Estimates for ideal, clean interfaces

1. NaScO2 (0001) (R-3m) on an YCuO2 (11-20) (P6_3/mmc) substrate: ML-estimated r2SCAN+rVV10 separation work 1.18 J/m²
2. PtSi (011) (Pnma) on a ThIr5 (10-10) (P6/mmm) substrate: ML-estimated r2SCAN+rVV10 separation work 3.43 J/m²
3. Y5Ge3 (10-10) (P6_3/mcm) on a V2AlC (10-10) (P6_3/mmc) substrate: ML-estimated r2SCAN+rVV10 separation work 2.03 J/m²
4. P63/mmc Cd(0001) on I4/mcm Zr2Si(101): ML-estimated r2SCAN+rVV10 separation work 2.12 J/m²
5. Ti (0001) (P6_3/mmc) on a CuInO2 (01-12) (R-3m) substrate: ML-estimated r2SCAN+rVV10 (remark: this method failed a lab check: work of separation) separation work 3.87 J/m²
6. P42/n Nb3Si(110) on P63/mcm Nb5N6(10-12): ML-estimated r2SCAN+rVV10 separation work 4.75 J/m²
7. CuSe2 (010) (Pnnm) on a Sr2SnS4 (100) (Ama2) substrate: ML-estimated r2SCAN+rVV10 (remark: this method failed a lab check: work of separation) separation work 0.35 J/m²
8. Co (100) (Fm-3m) on a HfH2 (112) (I4/mmm) substrate: ML-estimated r2SCAN+rVV10 separation work 3.27 J/m²
9. P4/mmm BaNb4O6(001) on Fm-3m Co2FeAl(100): ML-estimated r2SCAN+rVV10 separation work 3.15 J/m²
10. Ni (110) (Fm-3m) on a Pr2O2Te (103) (I4/mmm) substrate: ML-estimated r2SCAN+rVV10 (remark: this method failed a lab check: work of separation) separation work 1.96 J/m²
11. Fe3C (110) (Pnma) on a NdPt2 (111) (Fd-3m) substrate: ML-estimated r2SCAN+rVV10 separation work 3.47 J/m²
12. MoP (10-11) (P-6m2) on a Sc2Te3 (001) (Fddd) substrate: ML-estimated r2SCAN+rVV10 (remark: this method failed a lab check: work of separation) separation work 1.5 J/m²
13. CaTiSiO5 (100) (P2_1/c) on a LiI (111) (Fm-3m) substrate: ML-estimated r2SCAN+rVV10 separation work 0.63 J/m²
14. HfC (100) (Fm-3m) on an IrF3 (10-11) (R-3c) substrate: ML-estimated r2SCAN+rVV10 (remark: this method failed a lab check: work of separation) separation work 2.67 J/m²
15. Pt2Ge (10-11) (P-62m) on an Ag2GeS3 (110) (Cmc2_1) substrate: ML-estimated r2SCAN+rVV10 (remark: this method failed a lab check: work of separation) separation work 1.57 J/m²
16. WO2 (100) (tugarinovite type) covered by Sr (001): ML-estimated r2SCAN+rVV10 (remark: this method has passed no lab check, and failed one on pairs that react) ideal work of separation (W_sep) 1.59 J/m²
17. Ti (10-10) (P6_3/mmc) on a Bi2GeTe4 (0001) (R-3m) substrate: ML-estimated r2SCAN+rVV10 (remark: this method failed a lab check: work of separation) separation work 2.35 J/m²
18. Cr3C2 (101) (Pnma) on a CuAlO2 (11-20) (R-3m) substrate: ML-estimated r2SCAN+rVV10 (remark: this method failed a lab check: work of separation) separation work 1.88 J/m²
19. P-3m1 ZrTe2(0001) on Fm-3m Al(110): ML-estimated r2SCAN+rVV10 separation work 0.59 J/m²
20. Ru7B3 (10-10) (P6_3mc) on a HoTl (100) (Pm-3m) substrate: ML-estimated r2SCAN+rVV10 separation work 4.44 J/m²
21. Y(0001) on PtSi(111) (MnP structure): ML-estimated r2SCAN+rVV10 (remark: this method has passed no lab check, and failed one on pairs that react) ideal work of separation (W_sep) 3.68 J/m²
22. Ti3AlN (100) (Pm-3m) on a Ta4N5 (100) (I4/m) substrate: ML-estimated r2SCAN+rVV10 separation work 3.14 J/m²
23. Mo2N (101) (I4_1/amd) on an Ar (110) (Fm-3m) substrate: ML-estimated r2SCAN+rVV10 (remark: this method failed a lab check: work of separation) separation work 0.26 J/m²
24. WC (11-20) (P-6m2) on a FePt (100) (P4/mmm) substrate: ML-estimated r2SCAN+rVV10 separation work 4.74 J/m²
25. Cmcm HfTe5(021) on P42/nmc Nb4O5(100): ML-estimated r2SCAN+rVV10 separation work 1.83 J/m²
26. R-3m TlSbTe2(0001) on Fd-3m C(111): ML-estimated r2SCAN+rVV10 separation work 1.09 J/m²
27. Fm-3m Ac(111) on P63/mmc MoTe2(0001): ML-estimated r2SCAN+rVV10 (remark: this method failed a lab check: work of separation) separation work 1.11 J/m²
28. NiTe2 (0001) (P-3m1) on a Na3As (10-10) (P6_3/mmc) substrate: ML-estimated r2SCAN+rVV10 (remark: this method failed a lab check: work of separation) separation work 0.5 J/m²
29. LaPd3 (100) (Pm-3m) on a RuSe2 (100) (Pa-3) substrate: ML-estimated r2SCAN+rVV10 (remark: this method failed a lab check: work of separation) separation work 2.06 J/m²
30. Nb6C5 (110) (C2/m) on a Cu3Al (021) (Pmmn) substrate: ML-estimated r2SCAN+rVV10 separation work 3.22 J/m²
31. TiAl3 (001) (I4/mmm) on a SrMoO4 (001) (I4_1/a) substrate: ML-estimated r2SCAN+rVV10 (remark: this method failed a lab check: work of separation) separation work 1.52 J/m²
32. R-3c TeO3(01-12) on R-3m Ge4As2Te7(0001): ML-estimated r2SCAN+rVV10 separation work 1.13 J/m²